Estimates, from a fitted model

ML-estimated Debye temperature [K]
Fe₈CoGe₂ is 370
orthorhombic Ba₂Lu(CuO₂)₄ (Cmmm, #65) is 330
Sr₂CuTe₀.₁₃W₀.₈₇O₆ is 360
La₂P₇Rh₁₂ is 340
Ba₀.₂₉K₀.₇₁AsO₃ is 330
Rh₁₅Cr₂Se₁₅ is 270
TiRuCl is 300
Li₀.₈₈Nb₃O₀.₇N₃.₃ is 460
TaB12 is 860
ScCu₄Au is 300
ZrNbTa is 190
HfFeSm is 210
BiCoAsO is 220
hexagonal CeTlCo (P6̄2m, #189) is 190
Nb₆BCo₆ is 430
Si₀.₀₂Ge₀.₉₈N is 460